Values estimated by a neural network

At the ML-HSE06 hybrid DFT level, InWN3 (Ibca) shows an electronic dielectric constant of 6.89.
According to ML-r2SCAN meta-GGA, BaCu2SnS4 (P3121) has an electronic dielectric constant of 7.88.
At the ML-r2SCAN meta-GGA level, BeZnS2 (P-4m2) shows an ε∞ (r2SCAN) of 5.22.
According to ML-r²SCAN+U and HSE06, Sr2FeSbO6 (C2/m) has an electronic dielectric constant of 4.23.
According to ML-r²SCANh, CuTiO3 (P21/c) has an electronic dielectric constant of 5.96.
At the ML-r2SCAN meta-GGA level, Ac4As4O11S (P-1) shows an electronic dielectric constant of 4.16.
According to ML-HSE06 hybrid DFT, Sr2CrVO6 (Fm-3m) has an electronic dielectric constant of 6.24.
At the ML-r2SCAN meta-GGA level, Bi12HfO20 (I23) shows an electronic dielectric constant of 5.67.
At the ML-HSE06 hybrid DFT level, Ag3Ge5As6 (I-4) shows an electronic dielectric constant of 15.4.
According to ML-r2SCAN meta-GGA, MgCa2GeTe2Se2 (R3m) has an ε∞ (r2SCAN) of 8.5.
At the ML-HSE06, on the structure from r²SCAN+U level, SbWO5 (P-1) shows an electronic dielectric constant of 5.13.
According to ML-HSE06 hybrid DFT, MnIn2F8 (C2/m) has an electronic dielectric constant of 2.33.
According to ML-r²SCAN and r²SCAN+rVV10, Sc3GaBi4S12 (R-3m) has an electronic dielectric constant of 9.0.
At the ML-HSE06 hybrid DFT level, Mg4P6N12O (I-43m) shows an electronic dielectric constant of 3.49.
According to ML-r2SCAN meta-GGA, BeZnAl2SnTe3 (Pc) has an ε∞ (r2SCAN) of 9.2.
According to ML-r2SCAN meta-GGA, CsTl2TaO4 (Imm2) has an electronic dielectric constant of 3.67.
According to ML-r2SCAN meta-GGA, AlSi4As (P3m1) has an electronic dielectric constant of 10.7.
At the ML-r2SCAN meta-GGA level, UZrSb2O10 (Fddd) shows an ε∞ (r2SCAN) of 4.18.
According to ML-HSE06 hybrid DFT, BiB3O6 (C2) has an electronic dielectric constant of 3.15.
At the ML-r²SCAN and r²SCAN+rVV10 level, BPBr6 (Pnma) shows an electronic dielectric constant of 3.47.
At the ML-HSE06 hybrid DFT level, In(SH)3 (Imm2) shows an electronic dielectric constant of 3.99.
At the ML-r²SCANh level, CaSn(LaO3)2 (R-3) shows an electronic dielectric constant of 3.96.
According to ML-HSE06 hybrid DFT, Fr2ThF6 (P-62m) has an electronic dielectric constant of 2.42.
At the ML-HSE06, on the structure from r²SCAN+rVV10 level, CsKBi2Se2O2 (P-4) shows an electronic dielectric constant of 5.19.